Machine-learning estimates, not calculations

Compound  Method  Remark  Work of separation [J/m²]
Y(0001)/WB(112) (α-MoB type) stack  ML-predicted r2SCAN+rVV10  this method has passed no lab check, and failed one on pairs that react  3.69
Ag2BaSnS4(001) [I222]/HfZrO4(001) [P2_1] [ferroelectric hafnia (100)] junction  ML-predicted r2SCAN+rVV10  -  0.72
TiB(210) [Pnma]/IrSi(101) [Pnma] junction  ML-predicted r2SCAN+rVV10  -  3.68
V6Si5(010) [Ibam]/Ho(0001) [P6_3/mmc] junction  ML-predicted r2SCAN+rVV10  -  3.5
BAs(111)A [F-43m]/AlTaO4(001) [Pbcn] junction  ML-predicted r2SCAN+rVV10  -  1.59
F-43m ZnS(110) on Pnma BaCO3(101)  ML-predicted r2SCAN+rVV10  -  0.49
K(100) [Im-3m]/YSe(100) [Fm-3m] junction  ML-predicted r2SCAN+rVV10  -  0.33
BiTi8O7(010) [Cmmm]/KZnF3(110) [Pm-3m] junction  ML-predicted r2SCAN+rVV10  this method failed a lab check: work of separation  0.84
LaNbO4(010) [C2/c]/CdP2(100) [Pna2_1] junction  ML-predicted r2SCAN+rVV10  -  0.39
P4/mmm PdHg(101) on Pm-3n Mo3Ga(110)  ML-predicted r2SCAN+rVV10  -  3.11
Pbcn Mo2C(101) on I41/amd ThSiO4(100)  ML-predicted r2SCAN+rVV10  this method failed a lab check: work of separation  1.72
Re(10-10) [P6_3/mmc]/Mo2GaC(0001) [P6_3/mmc] junction  ML-predicted r2SCAN+rVV10  -  5.92
ScRh3(100) [Pm-3m]/BaWO4(001) [I4_1/a] junction  ML-predicted r2SCAN+rVV10  this method failed a lab check: work of separation  1.45
C2/c SrSiO3(10-1) on Fm-3m PbS(111)  ML-predicted r2SCAN+rVV10  -  0.43
Hf5Ge3(10-10) [P6_3/mcm]/ZrW2(100) [Fd-3m] junction  ML-predicted r2SCAN+rVV10  -  4.39
MgCu2(110) [Fd-3m]/SiO2(110) [I-42d] junction  ML-predicted r2SCAN+rVV10  this method failed a lab check: work of separation  1.9
I4/mmm TiH2(112) on Fm-3m Co2FeAl(100)  ML-predicted r2SCAN+rVV10  -  3.38
TaN(10-10) [P-6m2]/InN(10-10) [P6_3mc] junction  ML-predicted r2SCAN+rVV10  this method failed a lab check: work of separation  1.51
Cu2HgSiTe4(110) [I-42m]/GeTe(11-20) [R3m] junction  ML-predicted r2SCAN+rVV10  -  0.61
LaRh(010) [Cmcm]/MoC(10-10) [P-6m2] junction  ML-predicted r2SCAN+rVV10  -  3.32
F-43m CdS(110) on I-42d MgSiAs2(101)  ML-predicted r2SCAN+rVV10  -  0.97
R-3c Zr3O(10-11) on Cmcm VB(001)  ML-predicted r2SCAN+rVV10  -  3.96
Mo5Si3(110) [I4/mcm]/PdCoO2(0001) [R-3m] junction  ML-predicted r2SCAN+rVV10  -  5.43
Rh(111)/ReB2(10−10) (rhenium diboride type) stack  ML-predicted r2SCAN+rVV10  this method has passed no lab check, and failed one on pairs that react  5.2
Ge(111) [Fd-3m]/Sr4As2O(110) [I4/mmm] junction  ML-predicted r2SCAN+rVV10  -  1.08
HfN(100) [Fm-3m]/Lu2Si2O7(110) [C2/m] junction  ML-predicted r2SCAN+rVV10  this method failed a lab check: work of separation  1.81
Cu2SnS3(010) [Cc]/ZnO(11-20) [P6_3mc] junction  ML-predicted r2SCAN+rVV10  -  0.73
Sb(0001)/TiO2-terminated BaTiO3(001) (cubic perovskite type) stack  ML-predicted r2SCAN+rVV10  this method failed a lab check: a work of adhesion's change between two substrates  0.39
P4/mmm CoPt(101) on Pm-3m PdCu3(111)  ML-predicted r2SCAN+rVV10  -  3.83
CaMg2Sb2(0001) [P-3m1]/TlBr(110) [Pm-3m] junction  ML-predicted r2SCAN+rVV10  -  0.64
P4/mmm FePt(101) on I4/mmm TiH2(112)  ML-predicted r2SCAN+rVV10  -  2.82
Fe2B(101) [I4/mcm]/TiTe2(0001) [P-3m1] junction  ML-predicted r2SCAN+rVV10  -  1.17